At the ML-r2SCAN+rVV10 level, glassy Si-Se-Ge (33 at.% Se and 21 at.% Ge, balance Si) (remark: a learned potential made the glass) shows a formation energy per atom (E_form) of -0.06 eV/atom.
At the ML-r2SCAN+rVV10 level, glassy Ge-S-Si (33 at.% S and 21 at.% Si, balance Ge) (remark: a learned potential made the glass) shows a formation energy per atom (E_form) of -0.12 eV/atom.
According to ML-r2SCAN+rVV10, glassy H-Hf-N-B (31 at.% Hf, 20 at.% N and 17 at.% B, balance H, ρ = 1.552 g/cm³) (remark: a learned potential made the glass) has a formation energy per atom (E_form) of -0.91 eV/atom.
At the ML-r2SCAN+rVV10 level, glassy SiBZrON (32 at.% Si, 5 at.% B, 1.5 at.% Zr, 35 at.% O and 26.4 at.% N) (remark: a learned potential made the glass) shows a formation energy per atom (E_form) of -2.03 eV/atom.
At the ML-r2SCAN+rVV10 level, glassy tantalum titanium oxide (Ta0.94Ti0.06O2.47) (remark: a learned potential made the glass) shows a formation energy per atom (E_form) of -3.04 eV/atom.
At the ML-r2SCAN+rVV10 level, glassy tellurium niobium oxide (Nb/(Te+Nb) = 0.49) (remark: a learned potential made the glass) shows a formation energy per atom (E_form) of -2.00 eV/atom.
At the ML-r2SCAN+rVV10 level, non-crystalline Lu-Ge-Sb-Ag (16 at.% Ge, 8 at.% Sb and 7 at.% Ag, balance Lu) (remark: a learned potential made the glass) shows a formation energy per atom (E_form) of -0.50 eV/atom.
According to ML-r2SCAN+rVV10, glassy lanthanum hafnium phosphorus oxide (Hf/(La+Hf+P) = 0.23, P/(La+Hf+P) = 0.09) (remark: a learned potential made the glass) has a formation energy per atom (E_form) of -3.67 eV/atom.
At the ML-r2SCAN+rVV10 level, glassy Ge-Si-S-As (25 at.% Si, 18 at.% S and 13 at.% As, balance Ge) (remark: a learned potential made the glass) shows a formation energy per atom (E_form) of -0.01 eV/atom.
According to ML-r2SCAN+rVV10, glassy Se-Sb-Ge-As (10 at.% Sb, 6 at.% Ge and 5 at.% As, balance Se) (remark: a learned potential made the glass) has a formation energy per atom (E_form) of -0.04 eV/atom.
According to ML-r2SCAN+rVV10, non-crystalline Ti4Au (ρ = 2.375 g/cm³) (remark: a learned potential made the glass) has a formation energy per atom (E_form) of -0.10 eV/atom.
According to ML-r2SCAN+rVV10, glassy tungsten barium yttrium lanthanum oxide (Ba/(W+Ba+Y+La) = 0.25, Y/(W+Ba+Y+La) = 0.18, La/(W+Ba+Y+La) = 0.12) (remark: a learned potential made the glass) has a formation energy per atom (E_form) of -2.97 eV/atom.
At the ML-r2SCAN+rVV10 level, glassy hafnium yttrium phosphorus oxide (Y/(Hf+Y+P) = 0.15, P/(Hf+Y+P) = 0.12) (remark: a learned potential made the glass) shows a formation energy per atom (E_form) of -3.61 eV/atom.
According to ML-r2SCAN+rVV10, amorphous Zn40Co24Si20Sn16 oxide (remark: a learned potential made the glass) has a formation energy per atom (E_form) of -2.01 eV/atom.
According to ML-r2SCAN+rVV10, glassy S-Te-Ge (38 at.% Te and 17 at.% Ge, balance S) (remark: a learned potential made the glass) has a formation energy per atom (E_form) of -0.08 eV/atom.
According to ML-r2SCAN+rVV10, amorphous Al60K21P19 oxide (remark: a learned potential made the glass) has a formation energy per atom (E_form) of -2.94 eV/atom.
According to ML-r2SCAN+rVV10, glassy HfLuAlON (29.6 at.% Hf, 6.4 at.% Lu, 1.9 at.% Al, 42.8 at.% O and 19.2 at.% N) (remark: a learned potential made the glass) has a formation energy per atom (E_form) of -3.07 eV/atom.
At the ML-r2SCAN+rVV10 level, glassy zinc silicon indium gallium oxide (Si/(Zn+Si+In+Ga) = 0.24, In/(Zn+Si+In+Ga) = 0.2, Ga/(Zn+Si+In+Ga) = 0.05) (remark: a learned potential made the glass) shows a formation energy per atom (E_form) of -2.05 eV/atom.
According to ML-r2SCAN+rVV10, glassy hafnium zirconium titanium oxide (Hf0.72Zr0.16Ti0.12O2) (remark: a learned potential made the glass) has a formation energy per atom (E_form) of -3.67 eV/atom.
According to ML-r2SCAN+rVV10, glassy hafnium barium lanthanum titanium oxide (Ba/(Hf+Ba+La+Ti) = 0.3, La/(Hf+Ba+La+Ti) = 0.25, Ti/(Hf+Ba+La+Ti) = 0.14) (remark: a learned potential made the glass) has a formation energy per atom (E_form) of -3.55 eV/atom.
According to ML-r2SCAN+rVV10, glassy SiBZrCaON (30.6 at.% Si, 4.8 at.% B, 4.4 at.% Zr, 3.9 at.% Ca, 6.8 at.% O and 49.5 at.% N) (remark: a learned potential made the glass) has a formation energy per atom (E_form) of -1.36 eV/atom.
At the ML-r2SCAN+rVV10 level, amorphous La41Si28As28Ba3 oxide (remark: a learned potential made the glass) shows a formation energy per atom (E_form) of -2.99 eV/atom.
At the ML-r2SCAN+rVV10 level, amorphous Ta28Si26Zn25Ba21 oxide (remark: a learned potential made the glass) shows a formation energy per atom (E_form) of -2.85 eV/atom.
At the ML-r2SCAN+rVV10 level, glassy S-H (16 at.% H, balance S) (remark: a learned potential made the glass) shows a formation energy per atom (E_form) of -0.04 eV/atom.
According to ML-r2SCAN+rVV10, glassy tin gallium tungsten oxide (Ga/(Sn+Ga+W) = 0.19, W/(Sn+Ga+W) = 0.11) (remark: a learned potential made the glass) has a formation energy per atom (E_form) of -1.83 eV/atom.
According to ML-r2SCAN+rVV10, glassy Se-S-Sb (28 at.% S and 25 at.% Sb, balance Se) (remark: a learned potential made the glass) has a formation energy per atom (E_form) of -0.06 eV/atom.
According to ML-r2SCAN+rVV10, amorphous Si29Ge8Te53S10 (remark: a learned potential made the glass) has a formation energy per atom (E_form) of -0.05 eV/atom.
At the ML-r2SCAN+rVV10 level, glassy PbZrON (25.8 at.% Pb, 18.7 at.% Zr, 39.9 at.% O and 15.5 at.% N) (remark: a learned potential made the glass) shows a formation energy per atom (E_form) of -2.06 eV/atom.
At the ML-r2SCAN+rVV10 level, glassy Te-Ge-Si-Se (20 at.% Ge, 14 at.% Si and 6 at.% Se, balance Te) (remark: a learned potential made the glass) shows a formation energy per atom (E_form) of 0.01 eV/atom.
At the ML-r2SCAN+rVV10 level, amorphous B45Al29Si26 oxide (remark: a learned potential made the glass) shows a formation energy per atom (E_form) of -2.81 eV/atom.
At the ML-r2SCAN+rVV10 level, glassy phosphorus silicon zinc oxide (Si/(P+Si+Zn) = 0.21, Zn/(P+Si+Zn) = 0.21) (remark: a learned potential made the glass) shows a formation energy per atom (E_form) of -2.39 eV/atom.
At the ML-r²SCAN level, non-crystalline Al-Mn-B (29 at.% Mn and 26 at.% B, balance Al) (remark: a learned potential made the glass) shows a formation energy per atom (E_form) of -0.04 eV/atom.